Estimates, from a fitted model

# ML-estimated smallest direct gap [electronvolts]; ML-estimated fundamental band gap [electron-volts]; ML-estimated Debye θ [K]
Bi2 H18 I9 O3 Si3 [P63/mmc] 2.60 2.01 130
In1 Se3 Yb1 1.32 1.33 180
Cu1 O3 Sr1 Tm1 3.79 3.38 330
Sn0.9In0.1Se 0.80 0.75 190
Al3IrP3 1.58 1.57 430
Ca2NbBiO6 3.69 3.07 410
In0.6Sc1.4CdSe4 1.67 1.56 210
BaAl2F8 10.98 10.65 390
As2 Mg1 P2 Sc2 Si1 1.51 1.25 350
FeSi3.7Ge0.3Ga4 0.96 0.74 440
Ag2 S3 1.83 1.84 180
Ag1 O2 Tb1 4.28 3.43 270
Ba1 Cs1 S4 Sb1 [Pnma] 2.97 2.70 160
Eu3Si2Ag2S8 2.41 2.32 240
Ta0.5Hf0.5N0.7O1.3 2.78 2.34 440
Ca3 Mo1 N4 3.32 2.66 430